Rough figures, taken from calculations and perturbed at random.

Within approximate hybrid DFT (HSE06), the E_bind for neutral pair from neutral constituents (positive = bound) for the O_{C}-V_{C} complex in C (No. 227) comes to about 5.15 eV.
For the Sn_{Hf}-Y_{Hf} complex in monoclinic HfO₂ (No. 14), the approximate hybrid DFT (HSE06) E_bind for neutral pair from neutral constituents (positive = bound) is about 0.28 eV.
Evaluating the E_bind for neutral pair from neutral constituents (positive = bound) for Zn on In's site next to a vacancy of In in zinc-blende InP (F-43m) (remark: Zn_In–v_In(0) can rearrange into a lower defect; the host may rearrange around Zn_In–v_In(0); Zn_In–v_In can rearrange into a lower defect; v_In(0) can rearrange into a lower defect; the host may rearrange around v_In(0); v_In can rearrange into a lower defect) with approximate hybrid DFT (HSE06) gives about 1.79 eV.
The approximate hybrid DFT (HSE06) E_bind for neutral pair from neutral constituents (positive = bound) for Al on Zr's site next to La on Hf's site in HfZrO4 (Pc, an ordered alloy) (remark: the host may rearrange around Al_Zr–La_Hf(0)) is about 1.2 eV.
What does approximate hybrid DFT (HSE06) give for the E_bind for neutral pair from neutral constituents (positive = bound) of the P_{Si}-S_{O} complex in α-quartz SiO₂? 0.68 eV.
At the approximate hybrid DFT (HSE06) level, the E_bind for neutral pair from neutral constituents (positive = bound) for the As_{C}-Be_{C} complex in C (No. 227) is about 6.9 eV.
At the approximate hybrid DFT (HSE06) level, the E_bind for neutral pair from neutral constituents (positive = bound) for the Si_{Al}-Zr_{Al} complex in wurtzite AlN is 0.9 eV.
Approximate hybrid DFT (HSE06) | the Ga_{Mg}-V_{Mg} complex in rock salt MgO | E_bind for neutral pair from neutral constituents (positive = bound) | about 6.24 eV
For the S_{O}-Ti_{Hf} complex in monoclinic HfO₂, approximate hybrid DFT (HSE06) gives the E_bind for neutral pair from neutral constituents (positive = bound) as 1.0 eV.
Question: For the N_{C}-Ti_{Si} complex in 4H-SiC (No. 186), what is the E_bind for neutral pair from neutral constituents (positive = bound) in approximate hybrid DFT (HSE06)? Answer: about 1.02 eV.
In this work, the E_bind for neutral pair from neutral constituents (positive = bound) for the Si_{Hf}-V_{O} complex in ordered Hf₀.₅Zr₀.₅O₂ (No. 7, atomically ordered alloy) at the approximate hybrid DFT (HSE06) level is about 0.96 eV.
For the F_{O}-V_{O} complex in theta-Al₂O₃, the approximate hybrid DFT (HSE06) E_bind for neutral pair from neutral constituents (positive = bound) is about 0.6 eV.
Q: What is the approximate hybrid DFT (HSE06) E_bind for neutral pair from neutral constituents (positive = bound) for C on Ga's site next to C on Ga's site in wurtzite GaN (P63mc)? A: 1.9 eV.
Note on the Fe_{Ti}-V_{O} complex in tetragonal SrTiO₃ (remark: sensitive to the host's soft mode; the perfect host can distort, which the reference lacks): E_bind for neutral pair from neutral constituents (positive = bound) with approximate hybrid DFT (HSE06) is about 3.60 eV.
Approximate hybrid DFT (HSE06) | the Si_{C}-Fᵢ complex in 4H-SiC | E_bind for neutral pair from neutral constituents (positive = bound) | 1.68 eV
